Q: What does ML-DFT (r2SCAN) give for a neutral Ge vacancy in HfGe2N (Cmcm) (Ge-rich)?
A: The defect formation energy is 0.1 eV.

Task: estimate the ML-r²SCAN+U result for the (001) surface plane of Zn3Sr4Sb2O12 (#15).
Answer: E_vac − E_VBM 5.0 eV

Task: estimate the ML-r²SCAN+rVV10 result for Be2(BO3)(OH) (#8).
Answer: mh 2.5 m_e

Task: estimate the ML-r²SCAN+rVV10 result for the (11-20) surface plane of Mg5SeS4 (#160).
Answer: surface formation energy 0.7 J/m2

Q: What does ML-r²SCAN+D3 give for Se-S-Si-Ga glass (33 at.% S, 23 at.% Si and 7 at.% Ga, balance Se) (remark: a learned potential made the glass)?
A: The E_form is -0.4 eV atom⁻¹.

Q: What does ML-DFT (r2SCAN) give for Nb3Ge2 (#127)?
A: The αV/3 at 300 K is 8 ppm/°C.

Task: estimate the ML-GW (G0W0 from HSE06) result for Sb2O3 (#137).
Answer: predicted bandgap energy 4.1 eV

Task: estimate the ML-DD-RSH-CAM result for the H interstitial in CdCaS2 (#33) (remark: further charges may be stable).
Answer: E(+1/0) - E_VBM 3.2 eV

Q: What does ML-r²SCAN+U give for BaGeFeRuO6 (#146)?
A: The ΔEf is -1.9 eV atom⁻¹.

Task: estimate the ML-r²SCAN+rVV10 result for Cr2Sn3O8(P2O7)2 (#2).
Answer: mh 12 m_e

Task: estimate the ML-r²SCAN+rVV10 with HSE06 band edges result for the Fe3Al (110)/Cu2CdSiTe4 (103) contact (remark: this method failed a lab check).
Answer: Schottky barrier to the conduction band 0.7 eV

Task: estimate the ML-DFT (r2SCAN) result for amorphous W49Cr22P19B10 (remark: a learned potential made the glass; the modulus is about 15% above a fully relaxed glass's).
Answer: Young's modulus 206 GPa

Task: estimate the ML-r²SCAN+rVV10 result for C-Zn-H glass (37 at.% Zn and 24 at.% H, balance C, mass density 2.487 g cm⁻³) (remark: a learned potential made the glass).
Answer: Young's modulus 183 GPa

Task: estimate the ML-hybrid DFT (HSE06) result for Cs4Mn2PdF12 (I41/amd).
Answer: ε∞ 2.4

Q: What does ML-DFT (r2SCAN) give for SrMg8Ir4 (#139)?
A: The shear modulus is 43 GPa.

Task: estimate the ML-DFT (r2SCAN) result for Al37.2K5.7Si4.2O24.3N28.6 glass (remark: a learned potential made the glass).
Answer: dielectric constant κ (static) 9

Q: What does ML-DFT (r2SCAN) give for SrMg3In (#51)?
A: The predicted bandgap energy is 0.0 eV.

Q: What does ML-DFT (r2SCAN) give for Co3S4 (#221)?
A: The Drude plasma frequency is 2.0 eV.

Task: estimate the ML-DFT (r2SCAN) result for CaIn2 (Imma).
Answer: K0 44 GPa

Task: estimate the ML-DFT (r2SCAN) result for Cr2Ge (#59).
Answer: predicted bandgap energy 0.0 eV

Q: What does ML-DFT (r2SCAN) give for AgZrO(PO4) (#15)?
A: The K0 is 100 GPa.

Task: estimate the ML-r²SCAN+rVV10 result for the (01-2) surface of TlCa3O(OH)4F3 (P1).
Answer: surface formation energy 0.7 J/m2

Q: What does ML-r²SCAN, quasi-harmonic to first order give for Fe3Cu (#221)?
A: The r2SCAN-calculated average linear thermal expansivity at T = 300 K is 13 ppm/°C.

Q: What does ML-r²SCAN+rVV10 give for the (211) surface of ZrZnNiAg2 (P4/mbm)?
A: The surface formation energy is 1.6 J/m2.

Q: What does ML-hybrid DFT (HSE06) give for Pb5TeS4 (R-3m)?
A: The predicted bandgap energy is 0.8 eV.

Q: What does ML-r²SCAN with HSE06 band edges give for CdSe (000-1) contacted by WIr3 (remark: this method failed a lab check)?
A: The Schottky barrier to the conduction band is 0.2 eV.

Task: estimate the ML-r²SCAN+U and HSE06 result for NaNiF3 (#63).
Answer: ε(0) 5.8

Q: What does ML-rev-vdW-DF2 give for KAl2Cu2S3 (Pnnn)?
A: The predicted bandgap energy is 0.0 eV.

Q: What does ML-DFT (r2SCAN) give for the (100) surface plane of PtGeSe (#29) (from the bulk band edges)?
A: The E_vac − E_VBM is 5.6 eV.

Task: estimate the ML-DFT (r2SCAN) result for (Ge0.61Zr0.17Hf0.14Te0.08)O2 glass (remark: a learned potential made the glass).
Answer: dielectric constant κ (static) 10

Task: estimate the ML-hybrid DFT (HSE06) result for N-site O in Ca3BN3 (#123) (remark: further charges may be stable).
Answer: E(+1/0) - E_VBM 1.3 eV

Q: What does ML-r²SCAN with HSE06's shift give for amorphous Sr39Zr38Hf23 oxide (remark: a learned potential made the glass; this method failed a lab check)?
A: The predicted optical band gap (Tauc) is 5.3 eV.